| Crystal | Functional | Remark | Work of separation [J/m²] |
|---|---|---|---|
| cubic Rb2Se(111) on a tetragonal SnO2(101) substrate, fit 2 | ML-r2SCAN+rVV10 | this method failed a lab check | 0.5 |
| tetragonal ZrAl3(001) on a bcc V(100) substrate | ML-r2SCAN+rVV10 | this method failed a lab check | 3.9 |